Estimated by a model fitted to DFT

hexagonal Co(0001) on orthorhombic BaNb2O6(001) by ML-predicted r2SCAN+rVV10 (remark: this method failed a lab check: work of separation) => interface separation energy 1.55 J/m²
monoclinic TaS3(10-2) on tetragonal Mn2Au(001) by ML-predicted r2SCAN+rVV10 => interface separation energy 2.15 J/m²
cementite-type Cr3C(010) on bcc W(110) by ML-predicted r2SCAN+rVV10 => interface separation energy 6.23 J/m²
Fm-3m Au(111) on R-3m Bi(01-12) by ML-predicted r2SCAN+rVV10 => interface separation energy 1.37 J/m²
rhombohedral Ba2BiSbO6(10-14) on tetragonal AlInAs2(100) [zincblende (110)] by ML-predicted r2SCAN+rVV10 => interface separation energy 1.65 J/m²
fcc Pt(100) on rhombohedral PdCoO2(01-12) by ML-predicted r2SCAN+rVV10 => interface separation energy 2.43 J/m²
Pm-3m Pd3Sn(111) on Pm-3m CuAu3(111) by ML-predicted r2SCAN+rVV10 => interface separation energy 2.77 J/m²
I4/m Nb4N5(100) on I4/mmm In(110) by ML-predicted r2SCAN+rVV10 => interface separation energy 1.3 J/m²
I-42m Cu2CdSiTe4(001) on Pm-3m RbMnF3(100) by ML-predicted r2SCAN+rVV10 => interface separation energy 0.51 J/m²
cubic SrMg(100) on trigonal BaZnO2(01-12) by ML-predicted r2SCAN+rVV10 (remark: this method failed a lab check: work of separation) => interface separation energy 1.21 J/m²
C49 ZrSi2(001) on orthorhombic Pt3Ge2(101) by ML-predicted r2SCAN+rVV10 => interface separation energy 2.7 J/m²
Pm-3m ZrIr3(100) on R-3m NaYS2(10-14) by ML-predicted r2SCAN+rVV10 (remark: this method failed a lab check: work of separation) => interface separation energy 1.95 J/m²